Machine-learning estimates, not calculations

Q: What does surrogate r²SCAN+rVV10 give for the CoGe2(111)/AlN(10-10) interface (remark: this method failed a lab check: work of separation)?
A: The work of separation (WoS) is 1.57 J/m².

Task: estimate the surrogate r²SCAN+rVV10 result for the VH2(110)/ZnGeAs2(101) interface (remark: this method failed a lab check: work of separation).
Answer: work of separation (WoS) 1.16 J/m²

Task: estimate the surrogate r²SCAN+rVV10 result for Al3Sc(111)/LiCl(001) (rock salt structure) (remark: this method failed a lab check: a work of adhesion's change between two substrates).
Answer: interfacial cleavage energy 0.33 J/m²

Task: estimate the surrogate r²SCAN+rVV10 result for the HfS2(0001)/LiCl(100) interface.
Answer: work of separation (WoS) 0.23 J/m²

Q: What does surrogate r²SCAN+rVV10 give for the W2B(211)/AgLaOS(001) interface (remark: this method failed a lab check: work of separation)?
A: The work of separation (WoS) is 2.29 J/m².

Task: estimate the surrogate r²SCAN+rVV10 result for the KInTe2(110)/KCuO2(010) interface.
Answer: work of separation (WoS) 0.39 J/m²

Task: estimate the surrogate r²SCAN+rVV10 result for the hexagonal Co(10-11)/TaBO4(110) interface (remark: this method failed a lab check: work of separation).
Answer: work of separation (WoS) 1.36 J/m²

Q: What does surrogate r²SCAN+rVV10 give for the Zr2InN(0001)/BP(111)B interface (remark: this method failed a lab check: work of separation)?
A: The work of separation (WoS) is 3.81 J/m².

Task: estimate the surrogate r²SCAN+rVV10 result for Pmmn RuB2(100) on Cmcm HfTe5(010).
Answer: work of separation (WoS) 1.06 J/m²

Q: What does surrogate r²SCAN+rVV10 give for the Ac(111)/AlF3(01-12) interface (remark: this method failed a lab check: work of separation)?
A: The work of separation (WoS) is 1.01 J/m².

Q: What does surrogate r²SCAN+rVV10 give for the NdPdBi(110)/ZnSe(110) interface?
A: The work of separation (WoS) is 0.91 J/m².

Q: What does surrogate r²SCAN+rVV10 give for Fddd TiSi2(001) on P63mc CdSe(10-10) (remark: this method failed a lab check: work of separation)?
A: The work of separation (WoS) is 1.06 J/m².

Q: What does surrogate r²SCAN+rVV10 give for the AlSb(100)/LiAlGe(110) interface?
A: The work of separation (WoS) is 0.95 J/m².

Q: What does surrogate r²SCAN+rVV10 give for the CaCd2Sb2(0001)/Th3N4(0001) interface?
A: The work of separation (WoS) is 0.94 J/m².

Q: What does surrogate r²SCAN+rVV10 give for P6422 TaSi2(0001) on P212121 BaGeO3(001) (remark: this method failed a lab check: work of separation)?
A: The work of separation (WoS) is 0.99 J/m².

Q: What does surrogate r²SCAN+rVV10 give for the ZnSb2O6(100)/SnF4(001) interface?
A: The work of separation (WoS) is 0.22 J/m².